Neural-network predictions for known or invented materials (not calculations).

We ran ML-HSE06 with spin–orbit coupling on In0.3125Al0.4375Ga0.25N/In0.125Al0.875N on GaN(0001) (remark: this method failed a lab check) and found that its conduction band offset of In₀.₁₂₅Al₀.₈₇₅N with respect to In₀.₃₁₂₅Al₀.₄₃₇₅Ga₀.₂₅N is 1.07 eV. When the tetragonal Ti₂N(210)/trigonal SrGeTeO₆(112̄0) interface is calculated with ML-r²SCAN+rVV10 with HSE06 band edges (remark: this method failed a lab check), the electron Schottky barrier is 0.91 eV. We ran ML-r2SCAN on La₂Ni₃ on 3C-SiC(110) and found that its γ_int is 1.26 J/m2. We ran ML-r²SCAN+rVV10 on orthorhombic W₃Sn₂ZrO₁₅ (P2₁2₁2₁) and found that its hole effective mass mp* is 9.5 mₑ.